Surrogate-model predictions for known or invented materials (not simulated directly)

ML-r²SCAN with HSE06 band edges run on Sr₃Ga₃SbSi₂O₁₄ (P321), Mn substituting for Ga (remark: further charges may be stable) finished: trap level Et − Ev (-1/0) = 3.94 eV